Surrogate-model predictions

Compound  Method  Remark  Interface separation energy [J/m^2]
Ti(0001) (P6_3/mmc)/BaTe(100) (Fm-3m) stack  ML-predicted r2SCAN+rVV10  this method failed a lab check: work of separation  1.23
P42/mnm RuO2(101) on P6/mmm La10Si8O3(10-10)  ML-predicted r2SCAN+rVV10  -  3.03
Ti2GaN(10-10) (P6_3/mmc)/HfRu(100) (Pm-3m) stack  ML-predicted r2SCAN+rVV10  -  2.87
P63/mmc PtSn(10-10) on Pnma LaRhO3(100)  ML-predicted r2SCAN+rVV10  this method failed a lab check: work of separation  2.06
Im-3m Ta(100) on Pm-3m LaPd3(100)  ML-predicted r2SCAN+rVV10  -  4.72
YSe(100) (Fm-3m)/Ba2CaWO6(112) (I4/m) stack  ML-predicted r2SCAN+rVV10  this method failed a lab check: work of separation  1.29
HgF2(110) (Fm-3m)/NaScO2(10-14) (R-3m) stack  ML-predicted r2SCAN+rVV10  -  1.2
TaRu(110) (P4/mmm)/HfGeO4(112) (I4_1/a) stack  ML-predicted r2SCAN+rVV10  this method failed a lab check: work of separation  3.06
P4/mmm Ba2Nb5O9(001) on Pmna PdP2O6(010)  ML-predicted r2SCAN+rVV10  this method failed a lab check: work of separation  1.82
CaO(100) (Fm-3m)/Cu2ZnSiTe4(110) (I-42m) stack  ML-predicted r2SCAN+rVV10  -  0.55
P-6m2 TaN(10-11) on I4/mmm NbPd3(101)  ML-predicted r2SCAN+rVV10  -  4.43
Ge2ON2(010) (Cmc2_1)/MgTa2O6(101) (P4_2/mnm) stack  ML-predicted r2SCAN+rVV10  -  1.72